Estimated by a model fitted to DFT

Crystal & System & Functional & Hopping barrier for long-range diffusion [eV] \\
\hline
C & Cr in interstitial configuration [0], diamond-cubic & ML-estimated r2SCAN & 2.87 \\